Estimated by a model fitted to DFT

We ran ML-predicted r2SCAN on Fe_int with charge +1 in wurtzite AlN and found that its diffusion barrier is 1.19 eV.
When substitutional hafnium on the silicon sublattice paired with scandium substituting for silicon in α-quartz SiO2 (P3221) is calculated with ML-predicted HSE06, the binding energy associated with Hf_Si(0) + Sc_Si(+1) → Hf_Si–Sc_Si(+1) is 0.67 eV.
When the nearest-neighbour configuration of an extra Cu atom between lattice sites and Mg substituting for Si in diamond cubic Si (Fd-3m) is calculated with ML-HSE06, the binding energy (positive if they attract) (Mg_Si(-1) + Cu_i(+1) → Mg_Si–Cu_i(0)) is 1.1 eV.
When the nearest-neighbour configuration of substitutional Mn on the Ga site and Hf at a site normally held by Ga in wurtzite GaN (P63mc) is calculated with ML-predicted HSE06, the Fermi-level-dependent binding energy at the valence band's top is -0.67 eV.
We ran ML-HSE06 on a complex of Cu at an interstitial site and the Fe interstitial at nearest-neighbour separation in diamond-cubic Ge (Fd-3m) (remark: shallow levels aren't counted) and found that its +2/+1 level relative to the VBM is 0.19 eV.
We ran ML-predicted r2SCAN on Re(C) diffusing via V(C), q = +1 in 4H-SiC and found that its migration energy is 4.94 eV.
When a H interstitial beside Ti on the La site in hexagonal La2O3 (P-3m1) is calculated with estimated HSE06, the reaction energy gain for Ti_La(0) + H_i(-1) → Ti_La–H_i(-1) is 0.33 eV.
When the nearest-neighbour configuration of Be substituting for Al and a vacant Al site in θ-Al2O3 is calculated with ML-HSE06, the binding energy (attraction positive) for Be_Al(0) + v_Al(+1) → Be_Al–v_Al(+1) is 0.53 eV.
When the F_i defect paired with the Be_Zn substitutional defect at nearest-neighbour distance in zinc-blende ZnS is calculated with ML-estimated HSE06 (remark: shallow levels aren't counted), the energy of the +1/0 transition above the valence band top is 0.36 eV.
When a Be atom at an interstitial site beside Mg replacing a Ce atom in ceria (CeO2) (Fm-3m) is calculated with estimated HSE06 (remark: shallow levels aren't counted), the ε(+2/0) referenced to the valence band edge is 0.78 eV.
We ran surrogate HSE06 on a magnesium atom occupying a zinc site next to a fluorine atom at an interstitial site in zinc-blende ZnSe and found that its binding energy associated with Mg_Zn(0) + F_i(-1) → Mg_Zn–F_i(-1) is 0.28 eV.
We ran surrogate HSE06 on the nearest-neighbour configuration of interstitial Co and a vacancy on the In sublattice in InGaZnO4 (P2/m) (an ordered alloy) and found that its binding energy (positive if they attract) (v_In(0) + Co_i(+2) → v_In–Co_i(+2)) is 2.9 eV.
We ran surrogate HSE06 on a complex of substitutional beryllium on the hafnium sublattice and tungsten on the hafnium site in monoclinic HfO2 (P21/c) (remark: shallow levels aren't counted) and found that its position of the -2/-3 level above the VBM is 5.31 eV.
When the C_As-H_i complex in zinc-blende GaAs is calculated with ML-estimated HSE06, the binding energy of the neutral pair is 2.71 eV.
When Be(Sc) diffusing via V(Sc) in charge state -4 in bixbyite Sc2O3 is calculated with ML-HSE06, the migration barrier is 1.94 eV.
We ran ML-predicted HSE06 on La on Zn's site next to a vacancy of O in wurtzite ZnO (remark: shallow levels aren't counted) and found that its E(+3/+1) − E_VBM is 1.12 eV.